Surrogate-model predictions

{"compound": "o-HfO2", "space_group": "Pca21, no. 29", "system": "complex formed by C at the Hf position and Sn at the Hf position", "method": "ML-estimated HSE06 hybrid DFT", "remark": "shallow levels aren't counted", "(-2/0) thermodynamic transition level above the valence band edge [eV]": 4.18}